Values estimated by a neural network:

| Formula | Symmetry | Case | Functional | Remark | Result |
|---|---|---|---|---|---|
| FrK2Ho3Te6 | P21212 | - | ML-r2SCAN+rVV10 | - | formation energy -1.6 eV/atom |
| monoclinic Al4LiNa3Se6 | C2/m | (131) surface plane | ML-r2SCAN+rVV10 | - | ionization potential 4.8 eV |
| rhombohedral Sc3Ag3YNaSe8 | R-3m | - | ML-r2SCAN | - | K_0 59 GPa |
| Pnma Mg2SiO4(100) on P63/mmc MoTe2(0001) | - | - | ML-r2SCAN+rVV10 | this method failed a lab check | work per unit area to separate the interface into two free surfaces 0.4 J/m^2 |